Estimated by a model fitted to DFT

formula, system, theory, result
4H-SiC, Cr–O defect pair (Crᵢ–Oᵢ), surrogate HSE06 hybrid DFT, "pairing energy (neutral pair from neutral constituents, positive = bound) 1.67 eV"
baddeleyite-type HfO₂, Ca–Fe defect pair (Ca_Hf–Fe_Hf), ML-HSE06 hybrid DFT, "pairing energy (Ca_Hf (q = 0) + Fe_Hf (q = +1) → (Ca_Hf–Fe_Hf) (q = +1), positive = bound) 0.49 eV"